Predictions of a model fitted to DFT for known or invented materials

orthorhombic MoVB$_{4}$ (space group Immm, orthorhombic); ML-DFT-r2SCAN; R at λ = 633 nm: 68 %
monoclinic Cu$_{3}$AuLa$_{2}$As$_{4}$ (space group P2$_{1}$/c, monoclinic); ML-DFT-r2SCAN; R at λ = 633 nm: 50 %